Estimates, from a fitted model

Table. ML-estimated Debye temperature [K].
EuAgSn (P63mc) 214
Sr2Zn2CoSb2O2 225
Ce-Tl-Cu compound CeTlCu4 246
CoSN 627
nickel tantalum selenide (NiTa2Se4) 220
KAlAu 187
InI2.9F0.1 112
BaSrAsF (No. 129) 245
Na2BaTi2Si0.8Sn3.2O14 488
cerium copper oxide (Ce2Cu6O3) 293
rubidium strontium aluminum arsenide (Rb6SrAl15As18) 254
MnCdO3 433
Ba-Sr-Pb compound Ba0.9Sr0.1Pb3 130
NaAsS3 (R-3) 220
Sr3Ni10Sn4Sb4P4 291
iron niobium sulfide (FeNbS5) (No. 11) 301